A fitted model's guesses for real and hypothetical materials (not first-principles results):

Calculations on CrOZn2 in Pmmn with ML-r²SCAN yield a resistivity–mean free path product along the best axis of 16.3 ×10⁻¹⁶ Ω m².

With ML-r²SCAN, we obtain for Nb2W3Mo6 in C2/m, #12 a resistivity–mean free path product along the best axis of 8.4 ×10⁻¹⁶ Ω m².

With ML-r²SCAN, we obtain for Y2Sc18Bi6As9Se5 in C2/m a resistivity–mean free path product along the best axis of 26.6 ×10⁻¹⁶ Ω m².

Calculations on SrBaIn2C2 in P4mm with ML-r²SCAN yield a resistivity–mean free path product along the best axis of 17.5 ×10⁻¹⁶ Ω m².

Calculations on Sc6TiAl5 in Immm, #71 with ML-r²SCAN yield a resistivity–mean free path product along the best axis of 27.0 ×10⁻¹⁶ Ω m².

With ML-r²SCAN, we obtain for MnTe2Ni5 in I4/mmm, #139 a resistivity–mean free path product along the best axis of 12.0 ×10⁻¹⁶ Ω m².

With ML-r²SCAN, we obtain for Sc3MgMnPd2Zn2 in Amm2, #38 a resistivity–mean free path product along the best axis of 12.6 ×10⁻¹⁶ Ω m².

With ML-r2SCAN+rVV10, we obtain for USnPo3 in Cmcm, #63 a resistivity–mean free path product along the best axis of 45.3 ×10⁻¹⁶ Ω m².

Calculations on SrHf2Pt2 in I4/mmm, #139 with ML-r²SCAN yield a resistivity–mean free path product along the best axis of 17.5 ×10⁻¹⁶ Ω m².

Calculations on Be7P24Ir in Pmmn, #59 with ML-r²SCAN yield a resistivity–mean free path product along the best axis of 41.4 ×10⁻¹⁶ Ω m².

With ML-r²SCAN, we obtain for Pd2ScW in Pmm2, #25 a resistivity–mean free path product along the best axis of 8.4 ×10⁻¹⁶ Ω m².

With ML-r²SCAN, we obtain for ScCoNi2Ga4 in R-3m, #166 a resistivity–mean free path product along the best axis of 13.2 ×10⁻¹⁶ Ω m².

With ML-r²SCAN, we obtain for Ca8PtZn2 in C2/m, #12 a resistivity–mean free path product along the best axis of 19.9 ×10⁻¹⁶ Ω m².

With ML-r²SCAN, we obtain for La2Pd6BAs in R-3m a resistivity–mean free path product along the best axis of 25.2 ×10⁻¹⁶ Ω m².

Calculations on Ta6Ni5Ir in Immm, #71 with ML-r²SCAN yield a resistivity–mean free path product along the best axis of 7.9 ×10⁻¹⁶ Ω m².

With ML-r2SCAN+rVV10, we obtain for Ba4Ag2Bi5 in P2/m a resistivity–mean free path product along the best axis of 27.5 ×10⁻¹⁶ Ω m².

Calculations on Mo3CoP4 in Pnnm, #58 with ML-r2SCAN+rVV10 yield a resistivity–mean free path product along the best axis of 14.6 ×10⁻¹⁶ Ω m².

Calculations on Ba3MgAu2 in Pmc2_1, #26 with ML-r²SCAN yield a resistivity–mean free path product along the best axis of 26.1 ×10⁻¹⁶ Ω m².

With ML-r²SCAN, we obtain for Mg3Au7Ga4 in C2/m a resistivity–mean free path product along the best axis of 12.0 ×10⁻¹⁶ Ω m².

With ML-r²SCAN, we obtain for La2MgSi2 in P4/mbm a resistivity–mean free path product along the best axis of 31.1 ×10⁻¹⁶ Ω m².

With ML-r²SCAN, we obtain for Hf6RuBi2 in P-62m, #189 a resistivity–mean free path product along the best axis of 8.1 ×10⁻¹⁶ Ω m².

With ML-r²SCAN, we obtain for Sc3Pd2Pt in P-3m1, #164 a resistivity–mean free path product along the best axis of 9.4 ×10⁻¹⁶ Ω m².

Calculations on Hf3TiV14In3MoAu2 in P-62m, #189 with ML-r²SCAN yield a resistivity–mean free path product along the best axis of 19.5 ×10⁻¹⁶ Ω m².

Calculations on HoRhGe3 in Cmmm with ML-r²SCAN yield a resistivity–mean free path product along the best axis of 12.9 ×10⁻¹⁶ Ω m².